Estimates, from a fitted model

The ML-estimated band gap E_g of Cu2SnCl3 lies near 2.6 eV.
The ML-estimated band gap E_g of Cd0.97Ga0.03O lies near 3.0 eV.
The ML-estimated band gap E_g of orthorhombic Cs2SiN2 (Ibam, #72) lies near 3.1 eV.
The ML-estimated band gap E_g of K0.1Cs0.9Cl lies near 7.9 eV.
The ML-estimated band gap E_g of Zn0.6Mg2.4P2 lies near 1.8 eV.
The ML-estimated band gap E_g of Ba6Al3CdSc3S16 lies near 3.4 eV.
The ML-estimated band gap E_g of AgBiCuSe3 lies near 0.22 eV.
The ML-estimated band gap E_g of TeH8Se4N2 lies near 1.9 eV.
The ML-estimated band gap E_g of Gd2CaAl2O7 lies near 6.6 eV.
The ML-estimated band gap E_g of KZn4As3 lies near 0.70 eV.
The ML-estimated band gap E_g of AgAs0.5HgS3Si0.5 lies near 2.2 eV.
The ML-estimated band gap E_g of SrB2O3F2 lies near 8.4 eV.